Machine-learning estimates, not calculations

surrogate r2SCAN+rVV10 run on P212121 Ag2GeO3(011) on Immm Na2PtO2(011) finished: work of separation per unit area = 1.31 J/m²